GeSi8C9 (space group P3m1); ML-HSE06+D3; formation energy per atom -0.2 eV/atom